Estimated by a model fitted to DFT

ML-estimated hybrid DFT (HSE06) gives the Ti_Hf–Sb_Si center in zircon-type hafnium silicate a pairing energy (positive means attraction) for (Sb_Si–Ti_Hf)²⁻ from Sb_Si⁻ + Ti_Hf⁻ of 0.23 eV.